Machine-learning estimates, not calculations

- polar orthorhombic HfO2 (space group Pca2_1), Y–Si defect pair (YHf–SiO): surrogate DFT-HSE06 binding energy (positive if they attract) (Fermi level at the host's own trapped hole's level) 0.88 eV